Q: What does ML-r2SCAN+rVV10 give for Cmcm NiB(110) on Cmcm ScGe2(010), fit 2?
A: The work function of the film minus that of the substrate is 0.1 eV.

Task: estimate the ML-r2SCAN+rVV10 result for tetragonal CoSn2(101) with a rhombohedral Zr3O(0001) overlayer.
Answer: work function of the film minus that of the substrate 0.0 eV